Estimates for ideal, clean interfaces

ML-estimated r2SCAN+rVV10 predicts that tetragonal SrAu2O4(110)/orthorhombic BaTiO3(010) has a work of separation of 1.46 J/m2. ML-estimated r2SCAN+rVV10 gives the V(110)/RhSi(110) interface (remark: this method has passed no lab check, and failed one on pairs that react) a work of separation of 4.34 J/m2. ML-estimated r2SCAN+rVV10 gives cubic Cu3Au(100)/hexagonal MoC(10-11) a work of separation of 3.37 J/m2. ML-estimated r2SCAN+rVV10 gives hexagonal Zn(10-10)/orthorhombic GdAlO3(110) (remark: this method failed a lab check: work of separation) a work of separation of 0.87 J/m2. ML-estimated r2SCAN+rVV10 gives fcc Pb(100)/monoclinic HfO2(10-1) (remark: this method failed a lab check: work of separation) a work of separation of 0.59 J/m2. ML-estimated r2SCAN+rVV10 predicts that tetragonal PbTiO3(100)/orthorhombic RuGa2(010) has a work of separation of 1.22 J/m2. ML-estimated r2SCAN+rVV10 gives P6/mmm TiB2(10-11) on Pm-3m VTc(110) a work of separation of 5.2 J/m2. ML-estimated r2SCAN+rVV10 predicts that hexagonal Hf(0001)/cubic YIr2(100) has a work of separation of 4.66 J/m2. ML-estimated r2SCAN+rVV10 gives tetragonal Dy2O2Te(102)/hexagonal CdSe(11-20) a work of separation of 0.47 J/m2. ML-estimated r2SCAN+rVV10 gives tetragonal VNi3(001)/tetragonal W2B(001) a work of separation of 6.49 J/m2. ML-estimated r2SCAN+rVV10 gives NaCl-type ThGe(100)/body-centered tetragonal In(110) a work of separation of 1.28 J/m2. ML-estimated r2SCAN+rVV10 gives the Al3Sc(111)/IrSi(011) interface (remark: this method has passed no lab check, and failed one on pairs that react) a work of separation of 3.06 J/m2. ML-estimated r2SCAN+rVV10 gives D03 Fe3Al(111)/cubic YN(100) (remark: this method failed a lab check: work of separation) a work of separation of 2.76 J/m2. ML-estimated r2SCAN+rVV10 predicts that rhombohedral Y2C(10-14)/hexagonal Sr(0001) has a work of separation of 1.09 J/m2. ML-estimated r2SCAN+rVV10 predicts that P4/nmm PrOI(001) on I-4 ZnIn2Se4(100) has a work of separation of 0.2 J/m2. ML-estimated r2SCAN+rVV10 predicts that Fdd2 Ag2O3(010) on Fm-3m NaCl(100) has a work of separation of 0.69 J/m2. ML-estimated r2SCAN+rVV10 predicts that cubic Ca(111)/L10 MnPt(001) has a work of separation of 2.82 J/m2. ML-estimated r2SCAN+rVV10 gives P21/c Ag2SiS3(001) on P41212 TeO2(101) a work of separation of 0.45 J/m2. ML-estimated r2SCAN+rVV10 predicts that P212121 ZnO2H2(001) on P-31m CaSb2O6(11-20) has a work of separation of 1.95 J/m2. ML-estimated r2SCAN+rVV10 gives cubic LaB6(111)/WC-type MoP(0001) a work of separation of 3.78 J/m2. ML-estimated r2SCAN+rVV10 predicts that cubic Ca(100)/orthorhombic SrHfO3(101) (remark: this method failed a lab check: work of separation) has a work of separation of 1.76 J/m2. ML-estimated r2SCAN+rVV10 predicts that P-3m1 TiSe2(0001) on P213 CoSi(111) has a work of separation of 1.94 J/m2. ML-estimated r2SCAN+rVV10 gives trigonal MgO2H2(0001)/scheelite-type SrZnF4(101) a work of separation of 0.65 J/m2. ML-estimated r2SCAN+rVV10 gives Pt(111) on Ti2N(111) (anti-rutile structure) (remark: this method has passed no lab check, and failed one on pairs that react) a work of separation of 4.35 J/m2. ML-estimated r2SCAN+rVV10 predicts that trirutile ZnSb2O6(100)/cubic RuSi(100) has a work of separation of 2.75 J/m2. ML-estimated r2SCAN+rVV10 gives P42/mnm CoF2(101) on I41/a BaMoO4(101) a work of separation of 0.73 J/m2. ML-estimated r2SCAN+rVV10 predicts that the Nb(110)/HfSiO4(100) interface (remark: this method failed a lab check: a work of adhesion's change between two substrates) has a work of separation of 1.52 J/m2. ML-estimated r2SCAN+rVV10 gives the Au(001)/quartz-type GeO2(0001) interface (remark: this method failed a lab check: a work of adhesion's change between two substrates) a work of separation of 0.43 J/m2. ML-estimated r2SCAN+rVV10 gives orthorhombic BaBr2(001)/rhombohedral AlF3(10-11) a work of separation of 0.52 J/m2. ML-estimated r2SCAN+rVV10 gives tetragonal CuAu(110)/cubic GaN(110) (remark: this method failed a lab check: work of separation) a work of separation of 1.77 J/m2. ML-estimated r2SCAN+rVV10 predicts that antiperovskite Na3OCl(110)/cubic NaF(100) has a work of separation of 0.37 J/m2. ML-estimated r2SCAN+rVV10 predicts that Pm-3m SrHg(110) on I-42d AgGaS2(101) (remark: this method failed a lab check: work of separation) has a work of separation of 1.57 J/m2.